Machine-learning estimates for materials that may not exist

Calculations on tetragonal As1 Sb1 Si2 Ti2 (space group #99) with ML-DFT (r2SCAN) yield an absorptive part of the interband relative permittivity at 1 eV of 18.1.